Calculated results with some random noise added

crystal & case & functional & binding energy (positive if they attract) (Ge_Al(+1) + Zn_Al(0) → Ge_Al–Zn_Al(+1)) [eV] \\
\hline
wurtzite AlN & Zn at a site normally held by Al and Ge on the Al sublattice on neighbouring sites & approximate HSE06 & 0.11 \\